Throughout this document, values are a machine-learned model's estimates of what the named functional would produce, not calculations or measurements. Some random noise has been added.

For the segregation energy per dopant atom of the P_Si substitutional defect where Pb meets Si(110) (remark: an idealized interface), ML-predicted r2SCAN meta-GGA yields -1.1 eV.
Estimated separation energy per unit area (after relaxation, impurity kept on the side that minimizes the energy) for Tl(0001) in contact with Ga$_2$O$_3$(100) (β-gallia type) across an interface containing P at an areal density of 8.5 nm^-2 (remark: not checked against measurements) (ML-predicted r2SCAN meta-GGA): 0.3 J/m^2.
Question: For a defect pair of B on a lattice site and vanadium on a lattice site in diamond cubic Si (Fd$\bar{3}$m, #227), what is the complex binding energy (positive means attraction) for neutral defects in ML-predicted HSE06 hybrid DFT? Answer: 1.70 eV.
Within ML-predicted HSE06 hybrid DFT, the total complex binding energy (summed formation energies of the neutral constituents minus that of the neutral cluster) for the vacancy-centred SbAlV cluster in Ge comes to about 2.6 eV.
ML-predicted HSE06 hybrid DFT association energy for neutral pair from neutral constituents (energy released on pairing) for a defect pair of the Ti interstitial and substitutional Ga in diamond cubic Si: about 1.6 eV.
We report the ML-predicted HSE06 hybrid DFT binding energy (positive if they attract) (between neutral defects) for As on Ge's site next to interstitial Sc in rutile GeO2 (P42/mnm) as 1.0 eV.
The ML-predicted HSE06 hybrid DFT number for the binding energy for neutral defects (energy cost of separating the pair) of a defect pair of ruthenium replacing silicon and selenium replacing silicon in zinc-blende Si0.5Ge0.5 (#216, compositionally ordered alloy) is 1.6 eV.
The table lists the ML-predicted HSE06 hybrid DFT binding energy (positive if they attract) (between neutral defects) for a pair made of C at the Si position and Cu in an interstitial position in zinc blende SiGe (an ordered alloy) as 0.1 eV.
The ML-predicted r2SCAN+rVV10 prediction for the relaxed film-substrate work of separation of an overlayer of Al$_3$Sc(111) on B-terminated aluminium diboride-structured HfB$_2$(0001) with Ti at a dose of 9.1e14 cm^-2 at the buried interface (remark: this method has passed no lab check, and failed one on pairs that react) is 4.01 J/m^2.
Modelling the V_Cd-Ba_Cd associate in zincblende cadmium(II) telluride (F-43m) with ML-predicted HSE06 hybrid DFT, one finds that the binding energy Eb (neutral defects, energy cost of separating the pair) is 0.7 eV.
ML-predicted r2SCAN meta-GGA segregation energy (final minus initial energy as the dopant leaves the semiconductor interior for the best interface site) for the W interstitial placed at the Sn-on-Si(110) interface (remark: an idealized interface): about -0.5 eV.
In the case of the interface between Pd(111) and rock salt-structured TiN(110) containing Mn at a coverage of 0.92 ML (remark: this method has passed no lab check, and failed one on pairs that react), the work of separation (relaxed separated slabs minus the joined interface, per unit area, with the impurity on its preferred side) from ML-predicted r2SCAN+rVV10 is about 4.5 J/m^2.
The ML-predicted HSE06 hybrid DFT interstitial detachment energy (cost of moving the added interstitial far from the cluster, all species neutral) for a monovacancy with two Te substituted in its first shell in Si (elemental silicon) after capturing the Zr interstitial is about 2.0 eV.
[ML-predicted HSE06 hybrid DFT] The binding energy for neutral defects (energy released on pairing) for Ag on Ga's site next to interstitial Au in zinc-blende GaAs (F-43m) is 1.4 eV.
Method: ML-predicted r2SCAN meta-GGA; property: segregation energy (dopant energy at the best interface site minus that inside the semiconductor); structure: the Mg_Si substitutional defect sitting between the CoSi$_2$ film and the Si(111) surface (remark: an idealized interface); value: -2.6 eV.
The ML-predicted r2SCAN meta-GGA value of the relaxed work of separation (cost per unit area of detaching the film, with the impurity on the more favourable face) for Rh(111) on O-terminated delafossite-structured PdCoO$_2$(0001) with 10.4 atoms/nm² of Mg between them (remark: not checked against measurements) is 3.1 J/m^2.
For a system consisting of interstitial Ta at an interface site in the AuCu$_3$/Si(001) stack (remark: an idealized interface), the ML-predicted r2SCAN meta-GGA dopant segregation energy (best interface site relative to the semiconductor interior, negative if the interface is preferred) is -1.6 eV.
The energy of segregation (dopant at the optimal interface site minus dopant in the semiconductor) for an extra N atom between lattice sites at the interface between PtSn$_2$ (relaxed from COD 1539835) and Si(001) (remark: an idealized interface), according to ML-predicted r2SCAN meta-GGA, is -2.50 eV.
